# Estimates from a network trained on simulations for real and hypothetical materials (not calculations)

tetragonal InAl$_3$P$_4$ [I$\bar{4}$2m]; ML-HSE06; estimated band gap 2.37 eV
C11H15N5O3S [P21]; ML-HSE06; estimated band gap 4.20 eV
TlBi3Te2I6 [P-1]; ML-HSE06; estimated band gap 1.85 eV
RaGa2Sb2O7 [R32]; ML-DD-RSH-CAM with spin-orbit coupling; estimated band gap 5.82 eV
monoclinic C$_2$H$_7$NO$_2$S [P2$_1$/c]; ML-HSE06; estimated band gap 7.32 eV
tetragonal CuZn$_3$O$_4$ [I4/mmm]; ML-HSE06; estimated band gap 2.09 eV
monoclinic Li$_3$BaCaAsN$_4$ [P2$_1$/m]; ML-HSE06; estimated band gap 3.08 eV
Ag2Au9Ge [P4/mmm]; ML-HSE06; estimated band gap 0.00 eV